A fitted model's guesses (not simulated directly).

We ran ML-r2SCANh on Ga7InS12 (Pnnm, orthorhombic) (remark: without LO-TO splitting) and found that its highest-frequency Γ mode without LO–TO splitting is 426 cm^-1.

When Ta2GaSb3 (P-4m2) is calculated with ML-HSE06, the estimated E_g is 0.0 eV.

When TiThSe4 (P2/m, monoclinic) is calculated with ML-r2SCAN+rVV10, the estimated E_g is 0.5 eV.

We ran ML-r2SCAN with HSE06's shift on glassy Se-S-Al (26 at.% S and 16 at.% Al, balance Se) (remark: a learned potential made the glass; this method failed a lab check) and found that its estimated Tauc gap is 1.5 eV.

When glassy gallium indium zinc zirconium oxide (Ga0.58In0.24Zn0.14Zr0.04O1.45) is calculated with ML-r²SCAN (remark: a learned potential made the glass), the ε(0) is 13.

When ReLa2TlO6 (P2_1/c, monoclinic) is calculated with ML-r²SCAN, the shear elastic modulus is 32 GPa.

When Pt5AlP (P4/mmm) is calculated with ML-HSE06, the estimated E_g is 0.0 eV.

When glassy silicon magnesium aluminum oxide (Si0.39Mg0.33Al0.28O1.53) is calculated with ML-r²SCAN (remark: a learned potential made the glass), the estimated bandgap energy with band tails included is 4.2 eV.